Output of a DFT surrogate for real and hypothetical materials.

SiC (space group P3m1), Li_i center, at the chemical potential limit most favorable to the defect; ML-r2SCAN with HSE06 band edges (remark: further charges may be stable); defect formation energy ΔHD,q (q = +1, EF = EV): -0.24 eV
gadolinium indium mercury sulfide (Gd10In2HgS23) (space group C2), F_S center, at the chemical potential limit most favorable to the defect; ML-r2SCAN with HSE06 band edges (remark: further charges may be stable); defect formation energy ΔHD,q (q = +1, EF = EV): -0.16 eV
Y3CuSiSe7 (space group P63), Mg on Cu's site, in the growth that favours it most; ML-r2SCAN with HSE06 band edges (remark: further charges may be stable); defect formation energy ΔHD,q (q = +1, EF = EV): -0.39 eV
BaAl2O(BO3)2 (space group R32), Si_B center, at the chemical potential limit most favorable to the defect; ML-r2SCAN with HSE06 band edges (remark: further charges may be stable); defect formation energy ΔHD,q (q = +1, EF = EV): -1.13 eV
Ag2MgSiSe4 (space group I-4), H_i center, at the chemical potential limit most favorable to the defect; ML-r2SCAN with HSE06 band edges (remark: further charges may be stable); defect formation energy ΔHD,q (q = +1, EF = EV): 0.54 eV
Al2Ge2O7 (space group C2/c), Si_Al center, at the chemical potential limit most favorable to the defect; ML-r2SCAN with HSE06 band edges (remark: further charges may be stable); defect formation energy ΔHD,q (q = +1, EF = EV): -2.66 eV
Ba2Y(CO3)2F3 (space group Pbcn), Zr_Y center, at the chemical potential limit most favorable to the defect; ML-r2SCAN with HSE06 band edges (remark: further charges may be stable); defect formation energy ΔHD,q (q = +1, EF = EV): -3.23 eV
Li4Zn9CdSi2Hg3S19 (space group Pc), Cd_Li center, at the chemical potential limit most favorable to the defect; ML-r2SCAN with HSE06 band edges (remark: further charges may be stable); defect formation energy ΔHD,q (q = +1, EF = EV): -1.41 eV